Estimated by a model fitted to DFT

Crystal & Functional & Remark & Work of separation W$_{sep}$ [J/m2] \\
\hline
Fm-3m TaN(100) on I-42d CdSnAs2(100) & ML-r2SCAN+rVV10 & this method failed a lab check: work of separation & 0.91 \\
P4/mmm MnPt(110) on a Fddd BaAu$_{2}$P$_{4}$(001) substrate & ML-r2SCAN+rVV10 & this method failed a lab check: work of separation & 2.24 \\
Fm$\bar{3}$m Cu(100) on a Fm$\bar{3}$m SnTe(110) substrate & ML-r2SCAN+rVV10 & this method failed a lab check: work of separation & 1.45 \\
Pnma CaZrO$_{3}$(100) on a Pnma LaRhO$_{3}$(001) substrate & ML-r2SCAN+rVV10 & - & 3.03 \\
Pnma PdGe(101) on a Pnma PdSi(101) substrate & ML-r2SCAN+rVV10 & - & 3.03 \\
Fm$\bar{3}$m VH$_{2}$(111) on a P$\bar{3}$m1 La$_{2}$O$_{3}$(0001) substrate & ML-r2SCAN+rVV10 & this method failed a lab check: work of separation & 0.86 \\
Fm$\bar{3}$m CoSi$_{2}$(111) on a Cmcm NiB(111) substrate & ML-r2SCAN+rVV10 & - & 2.88 \\
Fm$\bar{3}$m Ag(100) on a Fd$\bar{3}$m MgRh$_{2}$O$_{4}$(100) substrate & ML-r2SCAN+rVV10 & this method failed a lab check: work of separation & 1.57 \\
I$\bar{4}$2d MgGeP$_{2}$(110) on a F$\bar{4}$3m AlP(110) substrate & ML-r2SCAN+rVV10 & - & 2 \\
Ir(001)/Al-terminated 211 MAX-structured Nb$_{2}$AlC(0001) & ML-r2SCAN+rVV10 & this method has passed no lab check, and failed one on pairs that react & 5.93 \\
Fm$\bar{3}$m DyH$_{2}$(110) on a C2/c Cu$_{6}$Sn$_{5}$(100) substrate & ML-r2SCAN+rVV10 & - & 1.56 \\
R3m NiS(02$\bar{2}$1) on a R$\bar{3}$m Bi$_{2}$GeTe$_{4}$(0001) substrate & ML-r2SCAN+rVV10 & this method failed a lab check: work of separation & 0.34 \\
I4/mmm Bi$_{2}$O$_{2}$Se(101) on an I4/mmm Dy$_{2}$O$_{2}$Te(101) substrate & ML-r2SCAN+rVV10 & - & 1.48 \\
P6/mmm ThIr$_{5}$(0001) on a Fm$\bar{3}$m Pd(110) substrate & ML-r2SCAN+rVV10 & - & 4.22 \\
Cmce Ga(111) on Fm-3m Pt(111) & ML-r2SCAN+rVV10 & - & 3.75 \\
I4/mmm In(110) on a Pm$\bar{3}$m SmRh(110) substrate & ML-r2SCAN+rVV10 & - & 1.95 \\